Output of a DFT surrogate for real and hypothetical materials (not calculations):

Calculations on a dilute Si solute in Pt (Fm-3m) with ML-DFT-r2SCAN yield a dissolution energy from the elemental solute of -1.40 eV.

With ML-r²SCAN+rVV10, we obtain for Ir(111) on NbN(110) (rock salt structure) (remark: this method failed a lab check) an ideal work of separation (W$_{sep}$) of 4.25 J/m^2.